Surrogate-model predictions

compound  functional  remark  result
Ni3Sn4(001) deposited on monoclinic Ga2O3(100)  ML-r2SCAN+rVV10  this method failed a lab check: work of separation  work of separation (WoS) 0.59 J/m2
BaAg5(10-10) deposited on YAg(100)  ML-r2SCAN+rVV10  -  work of separation (WoS) 2.57 J/m2
HfN(110) covered by Ga(010)  ML-r2SCAN+rVV10  this method has passed no lab check, and failed one on pairs that react  interfacial cleavage energy 2.59 J/m2
ScPd3(100) deposited on CuMnAs(001)  ML-r2SCAN+rVV10  -  work of separation (WoS) 4.14 J/m2
Ti2AlC(0001) deposited on CaGe2O5(10-1)  ML-r2SCAN+rVV10  this method failed a lab check: work of separation  work of separation (WoS) 4.4 J/m2
Ca(111) deposited on NaYS2(0001)  ML-r2SCAN+rVV10  this method failed a lab check: work of separation  work of separation (WoS) 0.6 J/m2
Pmmn Cu3Al(001) on Fd-3m NdMg2(111)  ML-r2SCAN+rVV10  -  work of separation (WoS) 2.41 J/m2
VC(110) covered by Pb(111)  ML-r2SCAN+rVV10  this method has passed no lab check, and failed one on pairs that react  interfacial cleavage energy 1.96 J/m2
CaP(10-10) deposited on P(010)  ML-r2SCAN+rVV10  -  work of separation (WoS) 0.96 J/m2
Sn(110) deposited on TaRuSb(110)  ML-r2SCAN+rVV10  this method failed a lab check: work of separation  work of separation (WoS) 2.26 J/m2
Zr3Al3C5(0001) deposited on CsAgO(101)  ML-r2SCAN+rVV10  this method failed a lab check: work of separation  work of separation (WoS) 0.74 J/m2
CuAl2(110) deposited on Na2Se(111)  ML-r2SCAN+rVV10  this method failed a lab check: work of separation  work of separation (WoS) 0.92 J/m2
NbPd3(112) deposited on Ag2SO4(001)  ML-r2SCAN+rVV10  this method failed a lab check: work of separation  work of separation (WoS) 1.89 J/m2
P4/mbm RbAlF4(001) on R-3m SnSb2Te4(0001)  ML-r2SCAN+rVV10  -  work of separation (WoS) 0.14 J/m2
CoGe2(201) deposited on Zr5Si3(10-10)  ML-r2SCAN+rVV10  -  work of separation (WoS) 3.48 J/m2
F-43m ZnSe(110) on Cmce P(010)  ML-r2SCAN+rVV10  -  work of separation (WoS) 0.24 J/m2
VH2(110) deposited on TiC(100)  ML-r2SCAN+rVV10  -  work of separation (WoS) 2.47 J/m2
Re(0001) deposited on Au(100)  ML-r2SCAN+rVV10  -  work of separation (WoS) 3.3 J/m2
C2/c Cu6Sn5(100) on P4/mmm TiAl(101)  ML-r2SCAN+rVV10  -  work of separation (WoS) 2.47 J/m2
BaNb4O6(100) deposited on WSi2(101)  ML-r2SCAN+rVV10  -  work of separation (WoS) 2.58 J/m2
PtGe(001) deposited on GdVO4(110)  ML-r2SCAN+rVV10  this method failed a lab check: work of separation  work of separation (WoS) 0.86 J/m2
IrSi(011) covered by Ga(010)  ML-r2SCAN+rVV10  this method has passed no lab check, and failed one on pairs that react  interfacial cleavage energy 2.42 J/m2
YB6(111) covered by Au(111)  ML-r2SCAN+rVV10  this method has passed no lab check, and failed one on pairs that react  interfacial cleavage energy 1.53 J/m2
P63/mcm Ti5Si3(10-10) on Pm-3n W(110)  ML-r2SCAN+rVV10  -  work of separation (WoS) 5.29 J/m2